Surrogate-model predictions

Task: estimate the ML-estimated r2SCAN+rVV10 result for orthorhombic AlInN2(110) [wurtzite (10-10)] covered by tetragonal TmOI(001).
Answer: W_sep 0.41 J/m2